Machine-learning estimates, not calculations

Formula  Theory  Remark  Work of separation [J/m²]
cubic ZrRh3(100)/cubic HfPdSn(100) interface  ML-r2SCAN+rVV10  this method failed a lab check: work of separation  3.88
cubic SrPd2(100)/hexagonal NbSe2(0001) interface  ML-r2SCAN+rVV10  -  1.59
hexagonal LaZn5(0001)/tetragonal Sr3SiO5(110) interface  ML-r2SCAN+rVV10  this method failed a lab check: work of separation  1.3
R-3m PtTe(0001) on Pnnm Ti2Se(010)  ML-r2SCAN+rVV10  -  1.64
hexagonal AuSn(0001)/rhombohedral TlBiTe2(0001) interface  ML-r2SCAN+rVV10  this method failed a lab check: work of separation  0.47
cubic YB12(110)/cubic InAs(110) interface  ML-r2SCAN+rVV10  this method failed a lab check: work of separation  1.69
Fd-3m LiGa(110) on Pnnm NiSb2(101)  ML-r2SCAN+rVV10  -  1.25
C2/c Pd5B2(100) on Pm-3m ScPd3(111)  ML-r2SCAN+rVV10  -  3.31
tetragonal Ti2N(110)/cubic NbC(100) interface  ML-r2SCAN+rVV10  -  3.39
P4/mmm MnGa(001) on Fm-3m CoSi2(111)  ML-r2SCAN+rVV10  -  3.55
face-centered cubic Au(110)/rhombohedral perovskite LaCuO3(10-14) interface  ML-r2SCAN+rVV10  -  1.42
orthorhombic YGe(111)/tetragonal BiOI(001) interface  ML-r2SCAN+rVV10  this method failed a lab check: work of separation  0.45
Al3Sc(111)/scheelite-type CaMoO4(112)  ML-r2SCAN+rVV10  this method failed a lab check: a work of adhesion's change between two substrates  0.94
cubic ScAl3(100)/B2 TlCl(100) interface  ML-r2SCAN+rVV10  this method failed a lab check: work of separation  0.57
Pm-3m HoTl(111) on Fddd BaAu2P4(001)  ML-r2SCAN+rVV10  this method failed a lab check: work of separation  2.25
cubic Mo3Si(100)/tetragonal AuI(001) interface  ML-r2SCAN+rVV10  this method failed a lab check: work of separation  1.65
hexagonal Ru(10-11)/orthorhombic Pd3B(001) interface  ML-r2SCAN+rVV10  -  3.93
cubic VN(100)/monoclinic Sr2Ru3O10(10-1) interface  ML-r2SCAN+rVV10  -  3.18
Pt(001)/rock salt-type NbC(110)  ML-r2SCAN+rVV10  this method has passed no lab check, and failed one on pairs that react  4.69
cubic SrF2(110)/cubic YN(100) interface  ML-r2SCAN+rVV10  -  0.56
Fm-3m HgF2(111) on P-3m1 BaMg2P2(0001)  ML-r2SCAN+rVV10  -  1.8
orthorhombic ScSi(010)/cubic InP(110) interface  ML-r2SCAN+rVV10  this method failed a lab check: work of separation  1.51
hexagonal WC(11-20)/cubic LaSn3(100) interface  ML-r2SCAN+rVV10  -  2.97
3C-Ag(100)/tetragonal Y2BiO2(103) interface  ML-r2SCAN+rVV10  -  1.28